Surrogate-model predictions

Formula	Symmetry	System	Functional	Migration barrier [eV]
tantalum carbide (TaC)	Fm3̄m, #225	Be–vacancy pair moving on the Ta sublattice, rock-salt	ML-estimated r²SCAN	4.25
zirconium nitride (ZrN)	Fm3̄m, #225	B–vacancy pair moving on the N sublattice, rock-salt	ML-estimated r²SCAN	4.2
zirconium dioxide (ZrO₂)	P2₁/c, #14	interstitial As (Asᵢ) diffusion, monoclinic, +1 charge state	ML-r²SCAN	2.56
SiC	P63mc	Sn migration by the vacancy mechanism, 4H, on C's site, paired with a vacancy of C, charge -1	estimated HSE	5.04
cadmium telluride (CdTe)	-	Si–vacancy pair moving on the Te sublattice, +2 charge state	ML-predicted r²SCAN	1.15
copper(I) oxide (Cu₂O)	Pn3̄m, #224	interstitial Ge (Geᵢ) diffusion, cuprite, +2 charge state	surrogate r²SCAN	0.69
indium(III) oxide (In₂O₃)	Ia3̄, #206	interstitial Ge (Geᵢ) diffusion, bixbyite, +2 charge state	surrogate r²SCAN	1.23
silicon (Si)	-	interstitial Sb (Sbᵢ) diffusion, neutral	ML-predicted r²SCAN	0.75
GeO2	P42/mnm	In migration by the vacancy mechanism, rutile, on Ge's site, paired with a vacancy of Ge, charge -5	ML-estimated HSE	2.55
zinc oxide (ZnO)	-	interstitial Co (Coᵢ) diffusion, +1 charge state	ML-predicted HSE	0.8
magnesium oxide (MgO)	-	interstitial Nb (Nbᵢ) diffusion, +1 charge state	estimated r²SCAN	0.86
lithium tantalate (LiTaO₃)	R3c, #161	interstitial Ge (Geᵢ) diffusion, rhombohedral, +2 charge state	surrogate r²SCAN	1.37
zinc telluride (ZnTe)	-	interstitial Al (Alᵢ) diffusion, +1 charge state	ML-predicted r²SCAN	1.01
beryllium oxide (BeO)	P6₃mc, #186	interstitial Ga (Gaᵢ) diffusion, wurtzite, +1 charge state	estimated HSE	0.94